Estimated by a model fitted to DFT

Compound & Space group & System & Theory & Result \\
\hline
Cu2O & Pn-3m & C on O's site next to S on O's site & ML-predicted HSE06 & binding energy E$_{b}$ (C$_\text{O}^{2-}$ + S$_\text{O}^{0}$ ⇌ (C$_\text{O}$–S$_\text{O}$)$^{2-}$, positive = bound) 0.17 eV \\
cubic Sc2O3 & Ia-3 & Be on Sc's site next to a vacancy of O & ML-predicted HSE06 & binding energy E$_{b}$ (Be$_\text{Sc}^{1-}$ + Va$_\text{O}^{2+}$ ⇌ (Be$_\text{Sc}$–Va$_\text{O}$)$^{1+}$, positive = bound) 1.66 eV \\
rutile TiO$_{2}$ & - & (Li$_\text{i}$–N$_\text{i}$) defect complex & ML-estimated HSE06 & binding energy E$_{b}$ (Li$_\text{i}^{1+}$ + N$_\text{i}^{1-}$ ⇌ (Li$_\text{i}$–N$_\text{i}$)$^{0}$, positive = bound) 0.25 eV \\
baddeleyite (ZrO$_{2}$) & - & (Ba$_\text{Zr}$–Co$_\text{i}$) defect complex & ML-predicted HSE06 & binding energy E$_{b}$ (neutral pair from neutral constituents, positive = bound) 4.65 eV \\
monoclinic Ga$_{2}$O$_{3}$ & - & (B$_\text{Ga}$–Cl$_\text{i}$) defect complex & ML-HSE06 & binding energy E$_{b}$ (B$_\text{Ga}^{0}$ + Cl$_\text{i}^{0}$ ⇌ (B$_\text{Ga}$–Cl$_\text{i}$)$^{0}$, positive = bound) 0.95 eV \\
GaAs & - & (Cd$_\text{Ga}$–Li$_\text{i}$) defect complex & surrogate HSE06 & binding energy E$_{b}$ (Fermi level in the middle of the gap, positive = bound) 0.42 eV \\
bixbyite In$_{2}$O$_{3}$ & - & (Ca$_\text{In}$–N$_\text{i}$) defect complex & ML-HSE06 & binding energy E$_{b}$ (Ca$_\text{In}^{1-}$ + N$_\text{i}^{0}$ ⇌ (Ca$_\text{In}$–N$_\text{i}$)$^{1-}$, positive = bound) 0.38 eV \\
cubic diamond (C) & - & pair made of manganese at a substitutional site and interstitial hydrogen & ML-predicted HSE06 & binding energy E$_{b}$ (Mn$_\text{C}^{1+}$ + H$_\text{i}^{1+}$ ⇌ (Mn$_\text{C}$–H$_\text{i}$)$^{2+}$, positive = bound) 0.99 eV \\
zinc-blende BAs & - & (F$_\text{As}$–Li$_\text{B}$) defect complex & ML-predicted HSE06 & binding energy E$_{b}$ (neutral pair from neutral constituents, positive = bound) 4.02 eV \\
A-type La$_{2}$O$_{3}$ & - & (Ti$_\text{La}$–Na$_\text{i}$) defect complex & estimated HSE06 & binding energy E$_{b}$ (Fermi level in the middle of the gap, positive = bound) 0.35 eV \\
monoclinic HfZrO$_{4}$ & Pc & (La$_\text{Hf}$–S$_\text{O}$) defect complex, atomically ordered alloy & estimated HSE06 & binding energy E$_{b}$ (La$_\text{Hf}^{1+}$ + S$_\text{O}^{6+}$ ⇌ (La$_\text{Hf}$–S$_\text{O}$)$^{7+}$, positive = bound) 1.32 eV \\
AlN & - & (Cd$_\text{Al}$–Ti$_\text{Al}$) defect complex & surrogate HSE06 & binding energy E$_{b}$ (Cd$_\text{Al}^{0}$ + Ti$_\text{Al}^{1+}$ ⇌ (Cd$_\text{Al}$–Ti$_\text{Al}$)$^{1+}$, positive = bound) 0.2 eV \\
h-BN & - & (Cl$_\text{N}$–Ga$_\text{B}$) defect complex & ML-predicted HSE06 & binding energy E$_{b}$ (Cl$_\text{N}^{0}$ + Ga$_\text{B}^{0}$ ⇌ (Cl$_\text{N}$–Ga$_\text{B}$)$^{0}$, positive = bound) 2.51 eV \\
MgO & Fm-3m & vacancy of O next to a vacancy of O & ML-predicted HSE06 & binding energy E$_{b}$ (Fermi level at the conduction band minimum, positive = bound) 0.1 eV \\
monoclinic HfO$_{2}$ & - & (C$_\text{i}$–Cu$_\text{i}$) defect complex & ML-HSE06 & binding energy E$_{b}$ (C$_\text{i}^{2-}$ + Cu$_\text{i}^{1+}$ ⇌ (C$_\text{i}$–Cu$_\text{i}$)$^{1-}$, positive = bound) 1.5 eV \\
tetragonal SnO & - & (Cl$_\text{O}$–Sn$_\text{O}$) defect complex & ML-predicted HSE06 & binding energy E$_{b}$ (neutral pair from neutral constituents, positive = bound) 0.32 eV \\